Learned estimates of DFT results for possibly hypothetical materials (not first-principles results).

formula & symmetry & method & remark & highest phonon wavenumber at q = 0 (without LO–TO splitting) [cm-1] \\
\hline
Sc2S3 & P-3m1, #164 & ML-r²SCAN & without LO-TO splitting & 350 \\
InAl2Sb3 & P-1 & ML-r²SCAN & without LO-TO splitting & 323 \\
Fe3Y & P6_3/mmc, #194 & ML-r²SCAN & without LO-TO splitting & 286 \\
Bi2ZnScBa & Cmc2_1, #36 & ML-r2SCAN+rVV10 & without LO-TO splitting & 211 \\
KPbCl3 & Cmcm & ML-HSEsol & without LO-TO splitting & 211 \\
ordered ThTe1.5Se0.5 & P-3m1, #164 & ML-r2SCAN+rVV10 & without LO-TO splitting & 168 \\
ZnSr2As2 & Ibam, #72 & ML-r2SCAN+rVV10 & without LO-TO splitting & 215 \\
Ta2TiScB8 & P-6m2, #187 & ML-r²SCAN & without LO-TO splitting & 839 \\